Estimated by a model fitted to DFT

Compound & Theory & Remark & Work of separation W$_{sep}$ [J m⁻²] \\
\hline
iron(110)/ruthenium dioxide (110) & estimated r2SCAN+rVV10 & this method has passed no lab check, and failed one on pairs that react & 3.63 \\
cubic cadmium selenide (100) on top of CaGa$_{2}$As$_{2}$(11$\bar{2}$0) & estimated r2SCAN+rVV10 & - & 0.69 \\